We used a machine-learned model to estimate what the named method would give for every value below; these are not calculations or measurements. Some random noise has been added.

For the B-on-Ge substitution located at the Ge(111)/In boundary (remark: an idealized interface), the ML-estimated r2SCAN interfacial segregation energy is -0.2 eV.
In the case of a layer of Al3Sc(111) on a substrate of rhombohedral oxyfluoride-type YOF(0001) with 4.6 atoms/nm² of Cl sandwiched between them (remark: this method failed a lab check: a work of adhesion's change between two substrates), the relaxed film-substrate work of separation from ML-estimated r2SCAN+rVV10 is 0.5 J/m².
For the defect binding energy (pair and separate parts all uncharged, positive means bound) of a substitutional Nb atom and one Ru atom in an interstitial position in adjacent positions in the germanium lattice, ML-estimated HSE06 yields 1.80 eV.
Turning to interstitial vanadium where Ir meets Si(110) (remark: an idealized interface), the ML-estimated r2SCAN segregation energy (negative when the best interface site is more stable than a site inside the semiconductor) amounts to about -1.8 eV.
In ML-estimated HSE06, the neutral complex binding energy associated with Ru occupying one Ga site as a nearest neighbour of an interstitial B atom in InGaAs2 (P-4m2) is 2.3 eV.
If ML-estimated r2SCAN is used for the interface between Cd(0001) and polar orthorhombic hafnia-type HfO2(110) containing a sheet density of 4.1e14 F atoms per cm² (remark: not checked against measurements), the resulting work of separation (relaxed, with the impurity staying on whichever surface gives the lower energy) is 1.1 J/m².
If ML-estimated r2SCAN is used for B occupying one Ge site at the plane of contact between Pt3Si and Ge(001) (remark: an idealized interface), the resulting segregation energy per dopant atom is -0.2 eV.
ML-estimated HSE06 | interstitial Li and substitutional As on the O site in adjacent positions in the monoclinic HfO2 lattice | neutral binding energy (referenced to the two isolated neutral defects, positive if pairing is favoured) | about 2.7 eV
The ML-estimated r2SCAN number for the best-site segregation energy (interface minus semiconductor interior) of an interface between PtSi (MnP type) and SiGe(110) containing interstitial vanadium (remark: an idealized interface) is -1.6 eV.
ML-estimated r2SCAN relaxed work of separation (cost per unit area of detaching the film, with the impurity on the more favourable face) for Al-ended Nb2AlC(0001) (211 MAX structure) coated with Au(001), with H at 12.0 atoms per nm² at the boundary (remark: not checked against measurements): 1.16 J/m2.
Within ML-estimated r2SCAN, the solute segregation energy (energy with the dopant at its preferred interface site less that with it in the semiconductor) for S at an interstitial site at the junction of amorphous Hf2La2O7 and Si(001) (remark: an idealized interface; a learned potential made the glass) comes to -2.47 eV.
Result for P on the Si sublattice in the interfacial region of Ca/Si(001) (remark: an idealized interface), ML-estimated r2SCAN level, bulk-to-interface transfer energy (dopant energy at the best interface site minus that in the semiconductor): about -1.8 eV.
The ML-estimated r2SCAN+rVV10 relaxed film-substrate work of separation for the interface between Au(111) and MoC(10-10) (tungsten carbide structure) containing a sheet density of 1.3e15 N atoms per cm² (remark: this method has passed no lab check, and failed one on pairs that react) is 0.4 J/m2.
Based on ML-estimated r2SCAN, the segregation energy per atom (most stable interface position minus a position inside the semiconductor) for an interstitial Zn atom at an interface site in the Ni3Si/Ge(110) stack (remark: an idealized interface) is estimated at -2.5 eV.
For substitutional Sr in the first coordination shell of substitutional S in Ge (Fd-3m), ML-estimated HSE06 gives the defect binding energy (pair and separate parts all uncharged, positive means bound) as 2.6 eV.
Turning to 4H-SiC with Se substituting for C sitting right next to the Mn interstitial, the ML-estimated HSE06 neutral complex binding energy amounts to 0.6 eV.
